Machine-learning estimates, not calculations

estimated r2SCAN predicts that Y_Sc with a neighbouring V_Sc in the -3 charge state in Sc2O3 in Ia-3 (bixbyite) has a hopping barrier for long-range diffusion of 2.73 eV.
ML-predicted HSE06 predicts that He in interstitial configuration in charge state -2 in Si2N2O in Cmc21 (orthorhombic) has a diffusion barrier of 0.87 eV.
estimated HSE06 gives the first-neighbour pair formed by the In-on-Si substitution and C substituting for Si in HfSiO4 in I41/amd (remark: shallow levels aren't counted) a (+1/0) level measured from the valence band maximum of 0.66 eV.
estimated HSE06 predicts that W occupying one Hf site and Lu occupying one Hf site on neighbouring sites in ferroelectric orthorhombic HfO2 (remark: shallow levels aren't counted) has a 0/-1 thermodynamic level (from VBM) of 3.67 eV.
ML-estimated r2SCAN predicts that Fe on interstitial sites [+4] in TiO2 (anatase) has a diffusion barrier of 0.98 eV.
ML-predicted HSE06 predicts that substitutional P on the C site as a nearest neighbour of the Zn_Si substitutional defect in 4H-SiC (remark: shallow levels aren't counted) has a transition level above valence band (+1/0) of 0.09 eV.
ML-estimated HSE06 predicts that the nearest-neighbour pair of K substituting for Si and B substituting for Si in α-quartz SiO2 has a binding energy of the neutral pair of 2.71 eV.
ML-estimated HSE06 predicts that Ag(i) with charge 0 in LiTaO3 in R3c (rhombohedral) has a migration barrier of 1.21 eV.
ML-estimated HSE06 predicts that the nearest-neighbour configuration of an interstitial O atom and a single Y atom replacing Si in β-Si3N4 (remark: shallow levels aren't counted) has a ε(+1/0) above the valence band maximum of 0.31 eV.
ML-HSE06 gives Br on O's site next to W on La's site in rhombohedral LaAlO3 a binding energy of the complex formed via Br_O(+1) + W_La(+2) → Br_O–W_La(+3) of 0.22 eV.
surrogate HSE06 predicts that the Ni-on-Si substitution adjacent to F at an interstitial site in silicon (remark: shallow levels aren't counted) has a transition level above valence band (0/-1) of 0.95 eV.
ML-r2SCAN gives the -4 state of the Sr_In–V_In complex in In2O3 in Ia-3 (bixbyite) an energy barrier for diffusion (excluding formation) of 2.39 eV.